compound  functional  remark  W_sep [J m-2]
film of Pt(110) on MnTiO₃(0001)  ML-r²SCAN+rVV10  this method failed a lab check  1.9